# Neural-network predictions for materials that may not exist (not calculations)

With ML-r²SCAN, we obtain for Ag2S2O7 (P-1) a static permittivity of 8.4.